Y2Pt4Ga5 in R3m by ML-r²SCAN => bulk modulus 133 GPa
NiPd4Co in P4/mmm by ML-r²SCAN => bulk modulus 188 GPa
LaInAu2Al in I-4m2, #119 by ML-r²SCAN => bulk modulus 94 GPa
Ca2Er2MgS6 in P1, #1 by ML-r²SCAN => bulk modulus 63 GPa
TeP2Se6 in R3, #146 by ML-r²SCAN+rVV10 => bulk modulus 19 GPa
Tl2Ba5F12 in R-3m by ML-r²SCAN+rVV10 => bulk modulus 46 GPa
YNaS2 in Pnma by ML-r²SCAN => bulk modulus 51 GPa
Hf5S4 in I4/m, #87 by ML-r²SCAN => bulk modulus 110 GPa
Ra2HfZnTe5 in Cmc21, #36 by ML-r²SCAN+rVV10 => bulk modulus 33 GPa
InZr3C2 in P63/mmc by ML-r²SCAN => bulk modulus 142 GPa
BiF3 in Pnma by ML-r²SCAN => bulk modulus 71 GPa
CaLaCu2Si2 in P-3m1 by ML-r²SCAN => bulk modulus 73 GPa